{"formula": "B1 NdS(100)/orthorhombic YF3(101) contact", "xc": "ML-r2SCAN+rVV10 with HSE06 band edges", "remark": "this method failed a lab check; 4f levels left out", "Schottky barrier to the conduction band [eV]": 1.93}
{"formula": "413 MAX phase AlTi4N3(0001)/rhombohedral GaBO3(10-11) contact", "xc": "ML-r2SCAN+rVV10 with HSE06 band edges", "remark": "this method failed a lab check", "Schottky barrier to the conduction band [eV]": 1.47}
{"formula": "cubic RhSi(111)/monoclinic AlGa3N4(010) [wurtzite (11-20)] contact", "xc": "ML-r2SCAN+rVV10 with HSE06 band edges", "remark": "this method failed a lab check", "Schottky barrier to the conduction band [eV]": 1.46}
{"formula": "Pm-3m ZrRu(110) on P-62m CaAgP(10-10)", "xc": "ML-r2SCAN+rVV10 with HSE06 band edges", "remark": "this method failed a lab check", "Schottky barrier to the conduction band [eV]": -0.08}
{"formula": "orthorhombic Ta3S2(010)/orthorhombic As2O5(100) contact", "xc": "ML-r2SCAN+rVV10 with HSE06 band edges", "remark": "this method failed a lab check", "Schottky barrier to the conduction band [eV]": 0.12}
{"formula": "hexagonal LaGa2(0001)/rhombohedral KSmS2(0001) contact", "xc": "ML-r2SCAN+rVV10 with HSE06 band edges", "remark": "this method failed a lab check; 4f levels left out", "Schottky barrier to the conduction band [eV]": 1.17}
{"formula": "cubic Ir(110)/trigonal Mg3Sb2(10-11) contact", "xc": "ML-r2SCAN+rVV10 with HSE06 band edges", "remark": "this method failed a lab check", "Schottky barrier to the conduction band [eV]": 0.08}
{"formula": "face-centered cubic Pd(100)/monoclinic Cu2SiS3(010) contact", "xc": "ML-r2SCAN+rVV10 with HSE06 band edges", "remark": "this method failed a lab check", "Schottky barrier to the conduction band [eV]": 1.50}
{"formula": "cubic AcH2(111)/α-CaF2(111) contact", "xc": "ML-r2SCAN+rVV10 with HSE06 band edges", "remark": "this method failed a lab check", "Schottky barrier to the conduction band [eV]": 1.63}
{"formula": "B1 LaBi(100)/tetragonal CsN3(100) contact", "xc": "ML-r2SCAN+rVV10 with HSE06 band edges", "remark": "this method failed a lab check", "Schottky barrier to the conduction band [eV]": 1.63}
{"formula": "body-centered cubic Nb(111)/monoclinic As2S3(010) contact", "xc": "ML-r2SCAN+rVV10 with HSE06 band edges", "remark": "this method failed a lab check", "Schottky barrier to the conduction band [eV]": 1.51}
{"formula": "trigonal Ti2O(0001)/hexagonal LiO(10-12) contact", "xc": "ML-r2SCAN+rVV10 with HSE06 band edges", "remark": "this method failed a lab check", "Schottky barrier to the conduction band [eV]": 1.71}
{"formula": "orthorhombic NiGe(101)/rhombohedral GeTe(11-20) contact", "xc": "ML-r2SCAN+rVV10 with HSE06 band edges", "remark": "this method failed a lab check", "Schottky barrier to the conduction band [eV]": 0.64}
{"formula": "trigonal Ag2F(10-10)/rhombohedral Bi2Te2Se(0001) contact, lattice match 2", "xc": "ML-r2SCAN+rVV10 with HSE06 band edges", "remark": "this method failed a lab check", "Schottky barrier to the conduction band [eV]": -0.70}
{"formula": "P4132 Nb3Al2C(110) on Fm-3m HfO2(111)", "xc": "ML-r2SCAN+rVV10 with HSE06 band edges", "remark": "this method failed a lab check", "Schottky barrier to the conduction band [eV]": 1.39}
{"formula": "monoclinic TaAs2(20-1)/cubic Li2Te(111) contact", "xc": "ML-r2SCAN+rVV10 with HSE06 band edges", "remark": "this method failed a lab check", "Schottky barrier to the conduction band [eV]": 2.33}
{"formula": "cubic HfN(100)/orthorhombic KO(111) contact, lattice match 3", "xc": "ML-r2SCAN+rVV10 with HSE06 band edges", "remark": "this method failed a lab check", "Schottky barrier to the conduction band [eV]": 2.57}
{"formula": "CrB-type TaB(010)/SiC(100) (F-43m) contact", "xc": "ML-r2SCAN+rVV10 with HSE06 band edges", "remark": "this method failed a lab check", "Schottky barrier to the conduction band [eV]": 0.44}
{"formula": "oP10-CrB4(001)/orthorhombic FeP2(010) contact", "xc": "ML-r2SCAN+rVV10 with HSE06 band edges", "remark": "this method failed a lab check", "Schottky barrier to the conduction band [eV]": 0.27}
{"formula": "bcc Cr(100)/rhombohedral BaTiO3(11-20) contact", "xc": "ML-r2SCAN+rVV10 with HSE06 band edges", "remark": "this method failed a lab check", "Schottky barrier to the conduction band [eV]": 0.29}
{"formula": "D03-ordered Fe3Al(111)/rhombohedral GeTe(11-20) contact", "xc": "ML-r2SCAN+rVV10 with HSE06 band edges", "remark": "this method failed a lab check", "Schottky barrier to the conduction band [eV]": 0.55}
{"formula": "tetragonal Ta2Ni(110)/trigonal CaCd2P2(0001) contact", "xc": "ML-r2SCAN+rVV10 with HSE06 band edges", "remark": "this method failed a lab check", "Schottky barrier to the conduction band [eV]": 0.59}
{"formula": "face-centered cubic Al(100)/orthorhombic perovskite NaMgF3(010) contact", "xc": "ML-r2SCAN+rVV10 with HSE06 band edges", "remark": "this method failed a lab check", "Schottky barrier to the conduction band [eV]": 2.94}
{"formula": "tetragonal Ta2Ni(101)/tetragonal CuGaTe2(110) contact", "xc": "ML-r2SCAN+rVV10 with HSE06 band edges", "remark": "this method failed a lab check", "Schottky barrier to the conduction band [eV]": 0.66}